Machine-learning estimates, not calculations

We ran ML-r2SCAN+rVV10 on a hexagonal NdGa2(0001)/rhombohedral gallium oxide (0001) junction (remark: this method failed a lab check: work of separation) and found that its ideal work of separation is 2.5 J m-2.

When a cubic LaMg(110)/hexagonal beryllium(10-10) junction is calculated with ML-r2SCAN+rVV10, the ideal work of separation is 2.5 J m-2.

When Fd-3m LuIr2(100) on I4/mmm WSi2(001) is calculated with ML-r2SCAN+rVV10, the ideal work of separation is 4.3 J m-2.

When a cubic copper(110)/hexagonal zirconium monotelluride (10-11) junction is calculated with ML-r2SCAN+rVV10, the ideal work of separation is 2.4 J m-2.

We ran ML-r2SCAN+rVV10 on a cubic PrCd(110)/monoclinic molybdenum dioxide (100) junction and found that its ideal work of separation is 2.3 J m-2.

We ran ML-r2SCAN+rVV10 on a hexagonal AuSn(10-10)/cubic barium sulfide (100) junction (remark: this method failed a lab check: work of separation) and found that its ideal work of separation is 0.7 J m-2.

We ran ML-r2SCAN+rVV10 on a cubic MgAg(100)/hexagonal LaZn5(10-10) junction and found that its ideal work of separation is 2.3 J m-2.

When P63/mmc PdTe(10-10) on Pm-3m PbTiO3(100) is calculated with ML-r2SCAN+rVV10 (remark: this method failed a lab check: work of separation), the ideal work of separation is 0.4 J m-2.

When a rhombohedral Pt2Te3(0001)/tetragonal copper indium diselenide (110) junction is calculated with ML-r2SCAN+rVV10 (remark: this method failed a lab check: work of separation), the ideal work of separation is 0.3 J m-2.

When a cubic TiRu(100)/orthorhombic Ba3P4(100) junction is calculated with ML-r2SCAN+rVV10 (remark: this method failed a lab check: work of separation), the ideal work of separation is 3.1 J m-2.

When a cubic PtSn2(111)/tetragonal tellurium dioxide (100) junction is calculated with ML-r2SCAN+rVV10 (remark: this method failed a lab check: work of separation), the ideal work of separation is 0.7 J m-2.

We ran ML-r2SCAN+rVV10 on a cubic cobalt aluminide (100)/tetragonal indium(101) junction and found that its ideal work of separation is 3.9 J m-2.

When a tetragonal CaZnF4(112)/trigonal hafnium disulfide (0001) junction is calculated with ML-r2SCAN+rVV10, the ideal work of separation is 0.3 J m-2.

When Pm-3n V3Sb(100) on P63/mmc LiNbO2(0001) is calculated with ML-r2SCAN+rVV10 (remark: this method failed a lab check: work of separation), the ideal work of separation is 1.2 J m-2.

When a rhombohedral RbHoS2(0001)/rhombohedral indium monoselenide (0001) junction is calculated with ML-r2SCAN+rVV10, the ideal work of separation is 0.2 J m-2.

When a cubic MgPd(110)/tetragonal CuAu(101) junction is calculated with ML-r2SCAN+rVV10, the ideal work of separation is 2.6 J m-2.

When a monoclinic Ni3Sn4(001)/orthorhombic copper diselenide (001) junction is calculated with ML-r2SCAN+rVV10, the ideal work of separation is 1.4 J m-2.

We ran ML-r2SCAN+rVV10 on a titanium disilicide (001) [Cmcm]/cubic thorium(110) junction and found that its ideal work of separation is 2.7 J m-2.

We ran ML-r2SCAN+rVV10 on a rhombohedral nickel(II) sulfide (11-20)/rhombohedral LaCuO3(01-12) junction and found that its ideal work of separation is 1.5 J m-2.

When a cubic TmTl(110)/cubic silicon(100) junction is calculated with ML-r2SCAN+rVV10 (remark: this method failed a lab check: work of separation), the ideal work of separation is 2.1 J m-2.

We ran ML-r2SCAN+rVV10 on a cubic yttrium sesquicarbide (100)/tetragonal InGaP2(001) [zincblende (100)] junction (remark: this method failed a lab check: work of separation) and found that its ideal work of separation is 2.2 J m-2.

When a hexagonal aluminum diboride (10-11)/hexagonal lithium phosphide (10-10) junction is calculated with ML-r2SCAN+rVV10 (remark: this method failed a lab check: work of separation), the ideal work of separation is 0.8 J m-2.

When Fm-3m AgCl(100) on P42/mnm SnO2(100) is calculated with ML-r2SCAN+rVV10, the ideal work of separation is 0.6 J m-2.

We ran ML-r2SCAN+rVV10 on a tetragonal CoGa3(001)/rhombohedral AgScO2(01-12) junction (remark: this method failed a lab check: work of separation) and found that its ideal work of separation is 1.5 J m-2.

We ran ML-r2SCAN+rVV10 on a monoclinic Ni3Sn4(100)/orthorhombic neodymium orthoborate (100) junction (remark: this method failed a lab check: work of separation) and found that its ideal work of separation is 1.3 J m-2.

When Pm-3n W(111) on P6/mmm YbSi2(11-20) is calculated with ML-r2SCAN+rVV10, the ideal work of separation is 4.4 J m-2.

We ran ML-r2SCAN+rVV10 on a cubic SrHg(110)/cubic holmium arsenide (100) junction and found that its ideal work of separation is 1.2 J m-2.

We ran ML-r2SCAN+rVV10 on P63/mmc Nd(0001) on Pm-3m TiTc(100) and found that its ideal work of separation is 3.8 J m-2.

We ran ML-r2SCAN+rVV10 on a cubic LaMg3(111)/cubic strontium fluoride (111) junction (remark: this method failed a lab check: work of separation) and found that its ideal work of separation is 0.5 J m-2.

When a cubic zinc telluride (110)/monoclinic hafnium triselenide (001) junction is calculated with ML-r2SCAN+rVV10, the ideal work of separation is 0.2 J m-2.

We ran ML-r2SCAN+rVV10 on a cubic yttrium monoselenide (100)/cubic Nb3Pt(100) junction and found that its ideal work of separation is 2.2 J m-2.

When an orthorhombic chromium monoboride (111)/monoclinic zirconium tritelluride (001) junction is calculated with ML-r2SCAN+rVV10, the ideal work of separation is 1 J m-2.